According to ML-r²SCAN, cadmium metaniobate (CdNb2O6) (P3) has a bulk modulus of 137 GPa. According to ML-HSE06 + SOC, In0.5625Al0.4375P/In0.4375Ga0.5625As on InP(001) (remark: this method failed a lab check) has an electron barrier from the first layer into the second of -0.69 eV. At the ML-r²SCAN level, La2ZrGe2B2Rh2 (I4/mmm) shows a plasma frequency of 2.96 eV. According to ML-r2SCAN+rVV10, the SiO2 (100) (P4_12_12)/Ca2Sn (100) interface (remark: this method failed a lab check) has a work of separation of 2.85 J/m².